Estimates from a network trained on simulations for possibly hypothetical materials (not first-principles results)

With ML-DFT-r2SCAN, we obtain for La2MgIr2 (P4/mbm) a plasma frequency ωp of 2.93 eV.
Calculations on a S_Sb center in ordered Ca₃SbAs₀.₅P₀.₅ (P2₁/c) (growth conditions giving the lowest defect formation energy) with ML-r²SCAN+rVV10 with HSE06 band edges (remark: further charges may be stable) yield a midgap formation energy of 1.25 eV.